Surrogate-model predictions

- Pbcn Mo2C(010) on Im-3m Li(110): estimated r2SCAN+rVV10 work of separation 2.63 J/m2
- Al(001) deposited on LaInO3(100) (orthorhombic perovskite type): estimated r2SCAN+rVV10 (remark: this method failed a lab check: a work of adhesion's change between two substrates) work of separation 1.87 J/m2
- Pd2Si(11-21) (P-62m)/GaSb(110) (F-43m): estimated r2SCAN+rVV10 (remark: this method failed a lab check: work of separation) work of separation 1.32 J/m2
- SrPd5(10-10) (P6/mmm)/GaN(111)A (F-43m): estimated r2SCAN+rVV10 (remark: this method failed a lab check: work of separation) work of separation 3.48 J/m2
- Hf3Te2(001) (I4/mmm)/ZrTe(11-20) (P-6m2): estimated r2SCAN+rVV10 work of separation 0.49 J/m2
- Ti8C5(01-12) (R-3m)/YF3(010) (Pnma): estimated r2SCAN+rVV10 (remark: this method failed a lab check: work of separation) work of separation 0.68 J/m2
- WP2(010) (Cmc21)/Pd(110) (Fm-3m): estimated r2SCAN+rVV10 work of separation 3.38 J/m2
- Hf3Ge2(100) (P4/mbm)/RbAu(100) (Pm-3m): estimated r2SCAN+rVV10 (remark: this method failed a lab check: work of separation) work of separation 1.51 J/m2